Estimated by a model fitted to DFT

- α-Al2O3, nearest-neighbour configuration of substitutional C on the Al site and one Sr atom in place of a host Al atom: surrogate HSE06 (remark: shallow levels aren't counted) +2/+1 level, VBM-referenced 0.72 eV
- alpha-quartz SiO2 [P3221], Sn occupying one Si site adjacent to Ga at a site normally held by Si: ML-predicted HSE06 (remark: shallow levels aren't counted) transition level above valence band (0/-1) 1.58 eV
- 4H-SiC, Zn on the C site beside Nb in place of one C atom: estimated HSE06 (remark: shallow levels aren't counted) position of the +3/+2 level above the VBM 0.11 eV
- baddeleyite-type HfO2, substitutional S on the O sublattice beside B substituting for Hf: ML-estimated HSE06 (remark: shallow levels aren't counted) +5/+3 thermodynamic level (from VBM) 1.14 eV